These calculated values have been blurred a little, so none is exact

{"formula": "θ-Al2O3", "case": "F(i) with charge -1", "xc": "approximate r2SCAN", "diffusion barrier (along [0 1 0]) [eV]": 0.56}
{"formula": "monoclinic HfO2", "sg": "P21/c", "case": "Ba-on-Hf substitution paired with a single Nb atom replacing Hf at nearest-neighbour distance", "xc": "approximate HSE06", "remark": "the host may rearrange around Ba_Hf–Nb_Hf(+2); a lower state of Ba_Hf–Nb_Hf(+2) may be missing; the host may rearrange around Ba_Hf–Nb_Hf(+1)", "thermodynamic charge transition level (+2/+1) from the valence band [eV]": 0.51}
{"formula": "4H-SiC", "sg": "P63mc", "case": "P_C-Si_C complex", "xc": "approximate HSE06", "transition level for +2/+1 relative to the VBM [eV]": 0.06}
{"formula": "HfZrO4", "sg": "Pc", "case": "Si replacing a Hf atom paired with a Ta_Hf substitution, an ordered alloy", "xc": "approximate HSE06", "remark": "some electrons of Si_Hf–Ta_Hf(-2) may be the host's own; some electrons of Si_Hf(-2) may be the host's own", "complex binding energy for total charge -2 [eV]": 0.06}
{"formula": "wurtzite AlN", "case": "Ga replacing an Al atom next to a N_i interstitial", "xc": "approximate HSE06", "+2/+1 level, VBM-referenced [eV]": 0.68}
{"formula": "wurtzite GaN", "case": "In on the Ga sublattice adjacent to substitutional C on the N site", "xc": "approximate HSE06", "remark": "C_N–In_Ga(+5) may not be converged", "transition level above valence band (+5/+3) [eV]": 0.24}